the LaRh3/InGaP2(110) interface was studied in ML-DFT (r2SCAN), where its interfacial energy equals -0.9 J m⁻².
Within ML-RPBE, tetragonal GaCa5Ge2 (321) (I4/mcm) is found to have a hydrogen adsorption energy calculated with the RPBE functional of -0.6 eV.